ML estimates (not first-principles results).

Formula  Method  Unrelaxed work of separation [J/m²]
monolayer BiOBr on PtTe  ML-r²SCAN+rVV10  0.24
Ga(010) contact to monolayer MoTe2  ML-r²SCAN+rVV10  0.64
Ni(111) contact to monolayer SnS  ML-r²SCAN+rVV10  1.68
monolayer BiOCl on PdBi2  ML-r²SCAN+rVV10  0.27
Cd(10-10) contact to monolayer PtS2  ML-r²SCAN+rVV10  0.51
monolayer ZrS3 on VS2  ML-r²SCAN+rVV10  0.29
monolayer Bi2Te3 on Ir(110)  ML-r²SCAN+rVV10  3.15
Ta2Se contact to monolayer PdSe2  ML-r²SCAN+rVV10  0.37
1T-TaSe2 contact to monolayer MoSe2  ML-r²SCAN+rVV10  0.30
Cu3Au(111) contact to monolayer ZrSe3  ML-r²SCAN+rVV10  1.33
Ag(110) contact to monolayer GeS  ML-r²SCAN+rVV10  0.88
Mo(110) contact to monolayer MoSi2N4  ML-r²SCAN+rVV10  0.87